# Neural-network predictions for real and hypothetical materials (not first-principles results)

We ran ML-DFT (r2SCAN) on Ge4 Nb5 Tc1 (#83) and found that its shear modulus is 96 GPa.